Estimated by a model fitted to DFT

4H-SiC (P6₃mc, no. 186), nitrogen-oxygen pair (NC–OSi) by ML-estimated HSE (remark: shallow levels aren't counted) -> (2+/+) CTL above the VBM 0.38 eV